Estimates, from a fitted model

Table. ML-estimated thermal conductivity κ [W/(m K)].
SmCuTeF, 1.64
RbNdTi2O6, 1.98
Ag2GeS2Se, 0.215
Mn3Nb4O12Cl2, 1.80
CuAsS2, 1.79
FeW3Te4, 2.86
BaFe2, 5.4
Bi3In5O12, 2.83
Cd0.19Hg0.81Te, 0.94
KLaSnSe4, 0.86
K2SeLi4S2O10, 1.17
SbPIr, 16.7
erbium hafnate, 1.82
Sr3B6O11I2, 2.66
K2PrBr5, 0.58
Hf0.94V0.06C0.94, 25.0
CuLiS, 2.14
CaGeN2, 13.4
YbErLuInSi4O14, 3.97
CoPbF, 8.7
NaCaP, 3.47
K3AgSe2, 1.31
PS2, 4.19
LaHo3S6, 1.50